Estimates, from a fitted model

# ML-estimated formation enthalpy per atom [eV/at.]; ML-estimated Debye temperature θ_D [K]; ML-estimated bulk modulus [GPa]; ML-estimated volume per atom [Å³]; ML-estimated linear thermal expansion coefficient [10⁻⁶/K]
trifluoroarsine | -2.19, 186, 9.1, 16.48, 36.2
LiPb2 | -0.22, 119, 35.0, 25.0, 31.2
RhZr3NdSO12 | -2.90, 446, 131, 13.20, 5.7
Ba5P3 | -1.12, 188, 33.4, 35.1, 16.9
DyGeO4 | -2.86, 441, 158, 13.07, 4.5
Pt2Cu | -0.07, 289, 232, 14.05, 10.6
La5Bi2.55Sb0.45 | -1.01, 175, 56, 33.1, 12.7
BiCu3Se3 | -0.25, 169, 39.0, 21.1, 15.1
Ti3N1.26O0.03 | -1.28, 578, 191, 12.88, 7.8
Pt0.96Rh0.04C0.96 | 0.26, 303, 214, 12.10, 8.4
cerium monoxide | -3.16, 386, 131, 16.16, 11.7
BiSrF5 | -3.15, 283, 58, 14.55, 20.5
Fe2In3 | 0.03, 261, 88, 18.18, 17.4
orthorhombic BiS0.3ISe0.7 (Pnma) | -0.37, 130, 23.6, 31.4, 22.4
trigonal niobium hemicarbide (P-3m1) | -0.60, 489, 229, 13.92, 6.1
Pd3Li | -0.27, 282, 142, 14.13, 14.9
Mg2SO4 | -2.42, 513, 64, 12.67, 13.9
NiGa2Mn | -0.33, 369, 125, 13.06, 16.2
cubic PtLu (Pm-3m) | -1.17, 213, 136, 19.72, 13.9
BeAs2 | -0.25, 417, 71, 19.03, 7.5
Y6CaN2O15 | -3.09, 487, 128, 12.87, 11.8
SbIr | -0.33, 256, 172, 18.86, 8.7
FeMn | -0.03, 448, 136, 11.99, 12.5
Yb2SiBr2 | -1.58, 168, 25.4, 27.5, 22.5
VP3 | -0.49, 530, 108, 14.62, 9.2
Si2CoRh | -0.61, 511, 212, 12.08, 10.2
CoClO | -1.01, 292, 38.0, 15.69, 16.8
NiSe6O13 | -0.90, 301, 39.3, 13.85, 19.8
PdTiSi | -0.86, 477, 175, 14.73, 10.0
CoNb2 | -0.13, 347, 202, 15.48, 8.9
YGe3 | -0.53, 326, 78, 19.80, 15.2
Sn2La | -0.72, 218, 55, 28.6, 15.2